Rough figures, taken from calculations and perturbed at random

approximate HSE06 run on wurtzite GaN in P63mc, complex of a Mg_Ga substitution and substitutional P on the N sublattice (remark: Mg_Ga–P_N can rearrange into a lower defect) finished: ε(0/-1) referenced to the valence band edge = 0.83 eV
approximate HSE06 run on Hf0.5Zr0.5O2 in hafnia's polar orthorhombic form, with Hf and Zr in alternate (001) planes, nearest-neighbor pair of the oxygen vacancy and substitutional carbon on the oxygen sublattice finished: transition level below conduction band (0/-2) = 1.32 eV
approximate HSE06 run on β-Ga2O3, -2 state of Zr_Ga with a neighbouring V_Ga (remark: r2SCAN's barrier changed by -0.36 eV from the smaller supercell to the larger, so it may not be converged in the cell's size) finished: migration barrier (along [0 1 0]) = 2.53 eV
approximate HSE06 run on HfO2 in P21/c, Zr(i) in charge state +4, monoclinic finished: migration barrier (along [1 0 0]) = 2.41 eV
approximate HSE06 run on Si-I, V_Si vacancy beside an Al_Si substitution finished: fixed-charge binding energy (q = -1) = 1.26 eV
approximate HSE06 hybrid DFT run on 4H-silicon carbide in No. 186, defect pair of a P substitutional on C and a vanadium substitutional on Si finished: (+1/0) defect level above the top of the valence band = 2.07 eV
approximate HSE06 run on wurtzite AlN, single O atom replacing N immediately neighbouring H at an interstitial site finished: +2/0 thermodynamic level (from VBM) = 2.71 eV
approximate HSE06 run on α-Al2O3, N occupying one O site as a nearest neighbour of substitutional N on the O site finished: transition level below conduction band (+2/+1) = 5.94 eV
approximate HSE06 run on monoclinic ZrO2, vacancy of O next to interstitial H (remark: the atom fills the vacancy) finished: transition level above valence band (0/-1) = 5.27 eV
approximate HSE06 run on rock-salt MgO, nearest-neighbor pair of N in place of one O atom and B on the Mg site finished: pair binding energy at total charge 0 = 2.09 eV
approximate HSE06 run on α-quartz SiO2, Ge on Si's site next to interstitial Cu (remark: the host may rearrange around Ge_Si–Cu_i(-1); the host may rearrange around Cu_i(-1)) finished: equilibrium binding energy at the conduction band's bottom = 1.19 eV
approximate r2SCAN run on SiGe in F-43m, interstitially diffusing Ta, q = +1, ordered zinc-blende, unpaired electrons: 2 finished: migration barrier (in all three dimensions) = 2.17 eV